{"compound": "Ag₃AlC₁₂N₁₂Sb₂", "space_group": "P2₁", "method": "ML-r2SCAN meta-GGA", "mass per unit volume [g cm⁻³]": 2.65}
{"compound": "hafnium zinc nitride HfZn₄N₄", "space_group": "P3̄m1", "method": "ML-r2SCAN meta-GGA", "mass per unit volume [g cm⁻³]": 7.88}